| Crystal | Symmetry | Theory | Remark | Result |
|---|---|---|---|---|
| P-3m1 NiTe2(0001) on Pnma CaTiO3(001) | - | ML-r2SCAN+rVV10 | - | shortest interatomic distance across the interface 3.07 Å |
| RaB2S4 | Cccm, orthorhombic | ML-DFT-r2SCAN | - | phonon free energy at 50 K 61.5 meV/atom |
| scandium calcium titanium oxide Sc2CaTiO6 | P21/c, monoclinic | ML-DFT-r2SCAN | - | optical index n 2.17 |
| intermetallic BaMg2Ga5 | Immm, orthorhombic | ML-DFT-r2SCAN | - | Young's modulus of elasticity 80 GPa |
| As2Fe3Mn3 | Pmmm, orthorhombic | ML-DFT-r2SCAN | - | colour parameter L* 78.6 |
| ordered CdS0.75Se0.25 | R3m, rhombohedral | ML-GW (G0W0@r2SCAN) | - | estimated band gap with SOC 2.03 eV |
| cesium gallium nitride Cs3GaN2 | P21/c, monoclinic | ML-r2SCAN + spin-orbit coupling | - | spin-splitting coefficient α_CB 0.0000 eV Å |
| KGd(SeO4)2 | P-3 | ML-r2SCAN shifted to the HSE06 gap | - | refractive index n in the crystallographic c direction at λ = 589 nm 1.67 |
| intermetallic Zr5Pt | P4/mmm, tetragonal | ML-DFT-r2SCAN | - | Im ε_inter at ħω = 0.75 eV 62 |
| AlGaAs (Al content 87.5%)/GaP heterojunction, coherently strained to (001)-oriented AlP | - | ML-HSE06 + spin-orbit coupling | - | estimated bandgap of Al0.875Ga0.125As 1.62 eV |
| intermetallic BaCu | R-3m, rhombohedral | ML-r2SCAN+rVV10 | probably metallic, and in good metals electrons carry most of the heat | κ_ph,min 0.261 W/m-K |
| scandium rhodium bromide Sc7RhBr12 | R-3, rhombohedral | ML-r2SCAN+rVV10 | - | hole effective mass along the c axis 3.5 mₑ |
| amorphous Si0.43Zn0.38Se0.19 | - | ML-r2SCAN+rVV10 | a learned potential made the glass | mean number of nearest neighbours 4.7 |
| NaSiAl6 | Cmce, orthorhombic | ML-DFT-r2SCAN | - | below-gap reflectance 0.336 |
| P-6m2 GaSe(0001)/Fm-3m SrSe(100) interface | - | ML-r2SCAN+rVV10 | - | shortest interatomic distance across the interface 3.56 Å |
| intermetallic Sc3VRu4 | I4/mmm, tetragonal | ML-DFT-r2SCAN | - | energy of the lowest plasmon mode 10.9 eV |